Learned estimates of DFT results for possibly hypothetical materials (not simulated directly)

ML-r²SCAN run on Ga4C3O (R-3m), (0001) surface finished: surface energy = 0.3 J/m²
ML-r²SCAN run on Y4In3Te9 (R-3m), (01-18) surface finished: surface energy = 0.3 J/m²